Properties predicted by machine learning (not simulated directly):

Task: estimate the ML-r2SCAN with hybrid band edges result for GaN covered by a-Ti₀.₈Ba₀.₂O₁.₈ (remark: a learned potential made the glass; this method failed a lab check).
Answer: CBO (Ti₀.₈Ba₀.₂O₁.₈ − GaN) 1.04 eV

Q: What does ML-DFT-HSE06 give for Ti2Co3Sb2O10 [P3m1]?
A: The electronic contribution to the dielectric constant is 4.89.

Q: What does ML-DFT-HSE06 give for a N_Te center in Ag₂CdSiTeSe₃ [Cm] (remark: further charges may be stable)?
A: The (0/−1) level relative to the valence band maximum is 0.03 eV.

Q: What does ML-DFT-r2SCAN give for ZrGe on GaAs(001)?
A: The areal energy density of the interface is 0.43 J/m².

Task: estimate the ML-r2SCAN+rVV10 with HSE06 band edges result for a F_S center in Cs₂Ni₃S₄ [P6₃/mmc] (remark: further charges may be stable).
Answer: (+1/0) level relative to the valence band maximum 0.86 eV

Task: estimate the ML-r2SCAN+rVV10 with HSE06 band edges result for a Ni_Ca center in CaSnSe₂ [P4/nmm] (in the growth that favours it most) (remark: further charges may be stable).
Answer: defect formation energy at mid-gap 0.70 eV

Task: estimate the ML-r2SCAN with HSE06 band edges result for an Al_Sn center in Cd₂SnSiP₄ [I4̄] (remark: further charges may be stable).
Answer: (0/−1) level relative to the valence band maximum 0.03 eV

Q: What does ML-r2SCAN+rVV10 with HSE06 band edges give for the Os(101̄0)/1L-MoSi₂N₄ junction (remark: this method failed a lab check)?
A: The barrier height Φ_Bn is 0.49 eV.